Estimated by a model fitted to DFT

At the ML-estimated r²SCAN+rVV10 level, zinc-blende ZnTe(100) on cubic RbCaF₃(100) shows an ideal work of separation (W_sep) of 0.58 J m-2.
According to ML-estimated r²SCAN+rVV10, Fd-3m Bi2Ru2O7(100) on I41/a CaZnF4(001) (remark: this method failed a lab check: work of separation) has an ideal work of separation (W_sep) of 0.76 J m-2.
At the ML-estimated r²SCAN+rVV10 level, trigonal TiTe₂(0001) on paraelectric BaAl₂O₄(0001) (remark: this method failed a lab check: work of separation) shows an ideal work of separation (W_sep) of 0.36 J m-2.
According to ML-estimated r²SCAN+rVV10, V(110) on Ti-ended Ti₂AlN(0001) (remark: this method has passed no lab check, and failed one on pairs that react) has a separation work of 5.11 J m-2.
At the ML-estimated r²SCAN+rVV10 level, CsCl-type NdZn(111) on cubic Fe₄N(100) shows an ideal work of separation (W_sep) of 3.1 J m-2.
According to ML-estimated r²SCAN+rVV10, R-3m Bi3Se4(0001) on Pnna GeAsSe(001) (remark: this method failed a lab check: work of separation) has an ideal work of separation (W_sep) of 0.26 J m-2.
At the ML-estimated r²SCAN+rVV10 level, rhombohedral As(0001) on cubic ZrOS(110) (remark: this method failed a lab check: work of separation) shows an ideal work of separation (W_sep) of 0.36 J m-2.
According to ML-estimated r²SCAN+rVV10, hexagonal NbSi₂(0001) on cubic InSb(111)A (remark: this method failed a lab check: work of separation) has an ideal work of separation (W_sep) of 1.63 J m-2.
At the ML-estimated r²SCAN+rVV10 level, trigonal AgScSe₂(101̄0) on hexagonal CuScO₂(101̄0) shows an ideal work of separation (W_sep) of 0.89 J m-2.
According to ML-estimated r²SCAN+rVV10, cubic LuPd(100) on cubic RbCl(100) (remark: this method failed a lab check: work of separation) has an ideal work of separation (W_sep) of 0.36 J m-2.
At the ML-estimated r²SCAN+rVV10 level, cubic Laves phase NdPt₂(111) on rhombohedral PdCoO₂(011̄2) shows an ideal work of separation (W_sep) of 3 J m-2.
At the ML-estimated r²SCAN+rVV10 level, hexagonal Sc₂O₂S(0001) on cubic PbSe(110) shows an ideal work of separation (W_sep) of 0.44 J m-2.
According to ML-estimated r²SCAN+rVV10, face-centered cubic Ag(100) on tetragonal CuAl₂(101) has an ideal work of separation (W_sep) of 2.21 J m-2.
At the ML-estimated r²SCAN+rVV10 level, Pnnm PtGe2(101) on I41/amd ScVO4(100) (remark: this method failed a lab check: work of separation) shows an ideal work of separation (W_sep) of 0.76 J m-2.
At the ML-estimated r²SCAN+rVV10 level, cubic Laves phase ScNi₂(110) on orthorhombic TiGe₂(111) shows an ideal work of separation (W_sep) of 3.5 J m-2.
At the ML-estimated r²SCAN+rVV10 level, monoclinic Sr₂Ru₃O₁₀(101̄) on cubic Fe(100) shows an ideal work of separation (W_sep) of 4 J m-2.